Estimated by a model fitted to DFT

| Crystal | Symmetry | System | Functional | Result |
|---|---|---|---|---|
| o-HfO2 | Pca21 | complex of one Cr atom in an interstitial position and the Y_Hf substitutional defect at nearest-neighbour separation | ML-HSE06 | binding energy of the complex formed via Y_Hf(-1) + Cr_i(+2) → Y_Hf–Cr_i(+1) 0.57 eV |
| hexagonal La2O3 | - | Ag on La's site next to Hf on La's site | ML-predicted HSE06 | fixed-charge binding energy for Ag_La(-2) + Hf_La(-1) → Ag_La–Hf_La(-3) 0.22 eV |
| monoclinic Ga2O3 | - | Zr on Ga's site next to interstitial Cu | ML-predicted HSE06 | energy released by the reaction Zr_Ga(+1) + Cu_i(+2) → Zr_Ga–Cu_i(+3) -0.74 eV |
| wurtzite GaN | - | one Hf atom in place of a host Ga atom and substitutional As on the N site on neighbouring sites | estimated HSE06 | energy gain upon As_N(0) + Hf_Ga(+1) → As_N–Hf_Ga(+1) -0.17 eV |
| zinc-blende InP | F-43m | Ga on the In site paired with O replacing a P atom | estimated HSE06 | binding energy with the Fermi level at the valence band's top 0.2 eV |
| zinc-blende SiGe | - | Sc_Ge-Na_i pair, an ordered alloy | estimated HSE06 | binding energy for all-neutral constituents 1.66 eV |
| fluorite CaF2 | - | nearest-neighbor pair of an O_i interstitial and Sn replacing a Ca atom | estimated HSE06 | reaction energy gain for Sn_Ca(+2) + O_i(-1) → Sn_Ca–O_i(+1) 1.43 eV |
| 2H-WSe2 | P63/mmc | nearest-neighbor pair of interstitial H and Hf in place of one W atom | ML-predicted HSE06 | binding energy (positive if they attract) (Hf_W(-2) + H_i(+1) → Hf_W–H_i(-1)) 1.12 eV |
| hexagonal BN | - | Be on B's site next to Sc on B's site | ML-estimated HSE06 | equilibrium binding energy at mid-gap 0.09 eV |
| bixbyite In2O3 | - | Cu_i defect as a nearest neighbour of one Cu atom in an interstitial position | surrogate HSE06 | neutral-state association energy 0.1 eV |
| low quartz (SiO2) | - | Ca_Si substitution next to a F_i interstitial | ML-estimated HSE06 | binding energy for all-neutral constituents 1.97 eV |
| 4H-SiC | P63mc | Ag at a site normally held by C and the C-on-Si substitution side by side | ML-estimated HSE06 | pair binding energy (Ag_C(+1) + C_Si(0) → Ag_C–C_Si(+1)) 2.35 eV |
| zinc-blende BAs | - | substitutional Fe on the B site directly beside the Cl interstitial | ML-estimated HSE06 | binding energy when E_F lies at the conduction band's bottom 0.21 eV |
| wurtzite AlN | P63mc | nearest-neighbour configuration of substitutional As on the N site and a vacancy on the N sublattice | ML-estimated HSE06 | binding energy when E_F lies at the valence band's top -1.37 eV |
| MgO | Fm-3m | B on Mg's site next to interstitial vanadium (V, which isn't a vacancy) | ML-DFT-HSE06 | binding energy (positive if they attract) (Fermi level at mid-gap) 0.96 eV |
| alpha-Al2O3 | R-3c | Be on Al's site next to interstitial Al | ML-estimated HSE06 | defect-pair binding energy for Be_Al(-1) + Al_i(0) → Be_Al–Al_i(-1) 1.64 eV |
| anatase (TiO2) | - | Si on the O sublattice next to a single In atom replacing Ti | ML-estimated HSE06 | reaction energy gain for In_Ti(-1) + Si_O(+4) → In_Ti–Si_O(+3) 0.81 eV |
| cubic GaAs | - | W_Ga-Li_i pair | ML-predicted HSE06 | defect-pair binding energy for W_Ga(0) + Li_i(+1) → W_Ga–Li_i(+1) 0.19 eV |
| zinc-blende GaSb | - | nearest-neighbor pair of Sn on the Ga site and an Al atom occupying a Ga site | ML-HSE06 | pair binding energy at total charge +1 0 eV |
| diamond | - | extra, interstitial N atom beside a K_C substitution | estimated HSE06 | Fermi-level-dependent binding energy at the conduction band's bottom -0.15 eV |
| fluorite CeO2 | - | Mn_Ce substitutional defect directly beside F on the O sublattice | estimated HSE06 | association energy for F_O(+1) + Mn_Ce(-3) → F_O–Mn_Ce(-2) 0.67 eV |
| diamond cubic Si | Fd-3m | Cu_i interstitial paired with an extra, interstitial Fe atom | ML-estimated HSE06 | binding energy associated with Cu_i(0) + Fe_i(0) → Cu_i–Fe_i(0) 0.42 eV |
| zinc-blende CdTe | - | substitutional I on the Te site as a nearest neighbour of substitutional P on the Cd site | estimated HSE06 | binding energy (positive if they attract) (I_Te(+1) + P_Cd(-1) → I_Te–P_Cd(0)) 0.8 eV |
| beta-Si3N4 | P63/m | complex of As on the Si sublattice and one C atom in place of a host N atom at nearest-neighbour separation | surrogate HSE06 | binding energy of the neutral pair 3.68 eV |